Machine-learning estimates for real and hypothetical materials (not simulated directly):

Crystal & Space group & Functional & C44 [GPa] \\
\hline
monoclinic Y3GaP & P21/m, no. 11 & ML-r²SCAN & 49.2 \\
triclinic Al3Zn5GaAu4 & P1, no. 1 & ML-r²SCAN & 31.5 \\
tetragonal BaAgZn & I4mm, no. 107 & ML-r²SCAN & 10.6 \\
hexagonal YMnC & P-62m, no. 189 & ML-r²SCAN & 73.7 \\
tetragonal Sc2Pd3PGe4 & P-4m2, no. 115 & ML-r²SCAN & 23.5 \\
Ca2YTaP4 & P2/m & ML-r²SCAN & 71.1 \\
monoclinic CsSn(Li2O4)I & P21/c, no. 14 & ML-r2SCAN+rVV10 & 16.4 \\
tetragonal LaYBi2Pd10 & I4, no. 79 & ML-r²SCAN & 36.9 \\